ML estimates for real and hypothetical materials

ML-r2SCAN+rVV10 with HSE06 band edges gives TiAl3 (112) on Cu2ZnSiS4 (110) (remark: this method failed a lab check) a hole Schottky barrier of 1.28 eV.
ML-DFT-r2SCAN predicts that Nb5MoV4 [P4/mmm] has a minimum plasma frequency of 4.13 eV.
ML-DFT-r2SCAN gives Cd3Ga2Se6 [R3] a m*_pol (electron) of 0.159 m_0.
ML-DFT-r2SCAN predicts that BeZrLi2B6N4 [P21/c] has a formation energy per atom including spin-orbit coupling of -0.94 eV/atom.
ML-r2SCAN+rVV10 predicts that AgC12N2H8F [C2] has a universal anisotropic index of 7.0.
ML-DFT-r2SCAN gives Hg5HfFe3 [P6/mmm] a LSPR quality factor −ε′/ε″ (λ = 633 nm) of 0.20.
ML-DFT-r2SCAN predicts that a (10-14)-oriented surface of InRbSe2 [R-3m] has a mean tensile surface stress (τ11 + τ22)/2 of 0.74 N/m.
ML-r2SCAN+rVV10 predicts that Fm-3m Rh(111) on P21/c ZrO2(110) has a closest atomic contact across the interface of 2.06 angstrom.
ML-DFT-r2SCAN gives Re9Mo2IrOs8Ru4 [Pmm2] a ρ0 × λ of 8.7 ×10⁻¹⁶ Ω m².
ML-r2SCAN+rVV10 gives Al3Sc (111) on a Hf-terminated SrHfO3 (010) substrate (remark: this method failed a lab check) a contact angle (CA) of 99 °.
ML-DFT-r2SCAN gives Al2Pt5Sr [Immm] a LSPR quality factor −ε′/ε″ (λ = 633 nm) of 0.07.
ML-DFT-r2SCAN gives AlPt3Cu [Cmcm] an energy of the lowest plasmon mode of 19.9 eV.
ML-DFT-r2SCAN gives a (110)-oriented surface of Hf6CN2 [P42/mnm] a mean tensile surface stress (τ11 + τ22)/2 of 1.84 N/m.
ML-DFT-r2SCAN gives UY2S6 [Immm] an energy distance to the next-lowest conduction band with the same spin orientation of 0.04 eV.
ML-r2SCAN+rVV10 predicts that CrBi2K3S6 [C2/m] has a cohesive energy of 3.53 eV/atom.
ML-DFT-r2SCAN predicts that ScCrRh4In2 [P4/mmm] has an incompressibility K of 169 GPa.
ML-DFT-r2SCAN predicts that Ga5As3Se2S [Pmm2] (at 300 K) has a lattice thermal conductivity κL of 12.0 W/m·K.
ML-HSE06 + spin-orbit coupling gives the AlAs1−xSbx (x = 0.4375)/InP heterojunction, pseudomorphic on In0.375Al0.625As(001) a predicted energy gap of InP of 1.40 eV.
ML-r2SCAN+U gives Fe2Cr2Ba4S5O5 [R3m] an elastic stiffness constant C44 of 31.8 GPa.
ML-DFT-r2SCAN gives PdAgF5 [Immm] a Fermi velocity vF (rms) of 3.75 ×10⁵ m/s.
ML-HSE06 + spin-orbit coupling gives Si0.5Ge0.5/Si0.25Ge0.6875Sn0.0625 on Si(110) a predicted energy gap of Si0.5Ge0.5 of 0.69 eV.
ML-DFT-r2SCAN gives Ga17Ba2 [R-3m] an imaginary part of the interband dielectric function at 1.5 eV of 50.7.
ML-r2SCAN shifted to the HSE06 gap gives Zn3LaAs3 [P63/mmc] a n⊥c (λ = 589 nm) of 4.61.
ML-DFT-r2SCAN gives Nb2Fe3Sb2 [C2/m] a ρ0 × λ of 32.6 ×10⁻¹⁶ Ω m².